Estimated by a model fitted to DFT

Crystal	Symmetry	System	Theory	Remark	Result
rock-salt MgO	-	nearest-neighbour configuration of Zr substituting for Mg and P substituting for Mg	surrogate HSE06	shallow levels aren't counted	transition level below conduction band (+1/0) 1.57 eV
ZB InP	-	missing P atom paired with interstitial Li	estimated HSE06	shallow levels aren't counted	distance of the +2/0 level below the conduction band 0.56 eV
α-quartz SiO2	P3221	single Ga atom replacing O and Cd at a site normally held by Si on neighbouring sites	ML-estimated HSE06	shallow levels aren't counted	E_C − ε(-2/-3) 1.23 eV